| compound | theory | remark | gate electrode EWF [eV] |
|---|---|---|---|
| largely disordered AlCu/a-HfSiO₄ | ML-r²SCAN | a learned potential made the glass; this method failed a lab check | 4.0 |